Machine-learning estimates, not calculations

## C-type Y2O3, Ti_Y-V_O complex
ML-estimated HSE06 results
remark: shallow levels aren't counted
+1/0 transition level relative to the CBM (downward): 1.33 eV